Properties predicted by machine learning (not first-principles results)

ZnS/ZnS0.1875Se0.8125 on GaAs(001) by ML-HSE06 + spin-orbit coupling (remark: this method failed a lab check) -> valence-band offset (ZnS minus ZnS0.1875Se0.8125) -0.40 eV
KHfSe2F (space group P2_1/m), point defect Al_Hf by ML-r²SCAN with HSE06 band edges (remark: further charges may be stable) -> charge-state transition level (0/-1) referenced to the VBM 0.66 eV